ML estimates for real and hypothetical materials (not first-principles results):

Formula	Space group	Functional	Imaginary dielectric function ε2 (interband only) at 1.5 eV
Pd8IrSb2	No. 12	ML-r2SCAN	29.7
CuScIn2	No. 123	ML-r2SCAN	18.8
Pd4HfAl3	No. 146	ML-r2SCAN	24.4
Ir2AuZn8	No. 65	ML-r2SCAN	23.5
Sn2InCo2	No. 65	ML-r2SCAN	26.3
Te8SbSe2	No. 12	ML-r2SCAN	33.5
Cs2Zr6Ga3Si12Pd	No. 65	ML-r2SCAN	20.6
W6Ru5Pd	No. 71	ML-r2SCAN	41.0
Mg2MoSi	No. 131	ML-r2SCAN	18.1
Hf4ScCu2Mo	Amm2	ML-r2SCAN	26.0
AlGe2	No. 58	ML-r2SCAN	11.7
Ga7Zr	No. 225	ML-r2SCAN	37.9